Approximate values: calculated results with some random noise added.

Approximate DFT-HSE06 predicts the migration energy for two-dimensional diffusion in the (0 0 1) plane for Au migration by the interstitial mechanism in BeO (P63mc, wurtzite, charge +1) to be 1.01 eV.
Going by approximate DFT-HSE06, the pair binding energy (neutral pair from neutral constituents, positive = bound) for Al on Zr's site next to a vacancy of O in monoclinic ZrO2 (P21/c) should be about 4.20 eV.
The approximate DFT-r2SCAN prediction for the dopant energy at the interface relative to that in bulk AlN of the AlN/GaN(0001) heterojunction with an interfacial F interstitial (2.85×10¹⁴ cm⁻²) is about -0.20 eV.
The approximate PBE0 result for the (0/-) thermodynamic transition level above the valence band edge of a nearest-neighbor Zn_{Al}–La_{Al} pair in alpha-aluminium oxide (No. 167) is about 2.0 eV.
We report the approximate DFT-r2SCAN solute segregation energy at the strongest trapping site for Sn in Cu at 650 K as about -0.8 eV.
Approximate DFT-r2SCAN E(impurity at interface) − E(impurity in bulk Ge) for N incorporated on Ge or Si sites at the boundary between the Ge layer and the underlying Si(111) (1.95×10¹⁴ cm⁻²) (remark: another sort of site lies lower): about -0.6 eV.
The upper bound on the 3D migration barrier that approximate DFT-r2SCAN assigns to Ag migration by the interstitial mechanism in SnO (P4/nmm, tetragonal, charge +1) is about 2.6 eV.
Checked the approximate DFT-HSE06 (+/0) thermodynamic transition level below the conduction band edge for the Mn_{i} defect in diamond cubic silicon and got -0.09 eV.
Approximate DFT-r2SCAN puts the metastable (+/0) thermodynamic transition level above the valence band edge for a nearest-neighbor Sc_{Zr}–Cl_{O} pair in monoclinic zirconium oxide at about 0.15 eV.
